Estimates, from a fitted model

# ML-estimated Debye characteristic temperature [K]; ML-estimated highest Raman-active frequency [cm⁻¹]; ML-estimated heat conductivity [W/(m K)]; ML-estimated average atomic volume [Å³]
Be3Al2Si6S18: 392, 700, 2.66, 20.8
Al0.0005In0.01Ga0.0095Sn1.01Te: 196, 58, 2.63, 31.8
Na3Y4AsS10: 291, 390, 1.19, 22.8
HfAg2Si: 268, 300, 21.2, 17.01
tin ruthenium sulfide (SnRuS): 382, 380, 7.4, 17.98
TaRuB: 434, 580, 19.4, 12.09
sodium ytterbium carbide (NaYbC): 255, 600, 5.2, 18.52
Ce-Ga-Zn compound CeGaZn2: 266, 200, 14.4, 20.4
LaSbPd: 225, 180, 1.75, 24.9
Cl2OSr2: 261, 350, 2.17, 24.0
potassium sulfide (K0.95S0.05): 98.1, 160, 70, 69.2
V3.5Tl0.5 [Pm-3n]: 365, 300, 6.7, 14.50
Al-Gd-Rh compound AlGdRh: 246, 300, 12.5, 19.28
Zr4Te16Pd3: 171, 220, 3.53, 28.1
cerium cobalt germanide (CeCo1.4Ge3.6): 315, 300, 8.7, 17.60
TaCa2: 193, 210, 20.7, 31.6